formula & space group & functional & remark & result \\
\hline
GaAs0.8125Sb0.1875/ZnS0.3125Te0.6875 on GaAs(110) & - & ML-HSE06 with spin–orbit coupling & this method failed a lab check & conduction band lineup (ZnS$_{0.3125}$Te$_{0.6875}$ measured from GaAs$_{0.8125}$Sb$_{0.1875}$) 0.36 eV \\
monoclinic LaTaO$_{4}$(100)/orthorhombic PbO(100), coincidence cell 2 & - & ML-r2SCAN+rVV10 & this method failed a lab check & ideal work of separation 0.44 J m-2 \\
melt-quenched amorphous Fe$_{60}$Mo$_{19}$B$_{21}$ & - & ML-r2SCAN & a learned potential made the glass & formation energy per atom 0.09 eV atom⁻¹ \\
In$_{x}$Ga$_{1-x}$P (x = 0.4375)/In$_{0.0625}$Al$_{0.1875}$Ga$_{0.75}$As$_{0.375}$P$_{0.0625}$Sb$_{0.5625}$ heterostructure, (001) orientation, at the in-plane lattice constant of GaAs & - & ML-HSE06 with spin–orbit coupling & this method failed a lab check & conduction band lineup (In$_{0.0625}$Al$_{0.1875}$Ga$_{0.75}$As$_{0.375}$P$_{0.0625}$Sb$_{0.5625}$ measured from In$_{0.4375}$Ga$_{0.5625}$P) 0.06 eV \\
β-(Al$_{x}$Ga$_{1-x}$)$_{2}$O$_{3}$ (x = 0.375)/β-(Al$_{x}$Ga$_{1-x}$)$_{2}$O$_{3}$ (x = 0.625) heterostructure, ($\bar{2}$01) orientation, at the in-plane lattice constant of β-Ga$_{2}$O$_{3}$ & - & an ML model of a dielectric-dependent hybrid with spin–orbit coupling & this method failed a lab check & conduction band lineup (β-Al$_{1.25}$Ga$_{0.75}$O$_{3}$ measured from β-Al$_{0.75}$Ga$_{1.25}$O$_{3}$) 0.45 eV \\
a-Sr$_{0.9}$Hf$_{0.1}$O$_{1.1}$ on GaP & - & ML-r2SCAN with hybrid band edges & a learned potential made the glass; this method failed a lab check & conduction band lineup (Sr$_{0.9}$Hf$_{0.1}$O$_{1.1}$ measured from GaP) 0.71 eV \\
Pt$_{5}$Li$_{14}$B$_{10}$N$_{10}$ (0001) & R$\bar{3}$m & ML-r2SCAN+D4 & - & WF 4.58 eV \\
RhCuCr$_{2}$ (101) & P4/mmm & ML-r2SCAN & - & WF 4.14 eV \\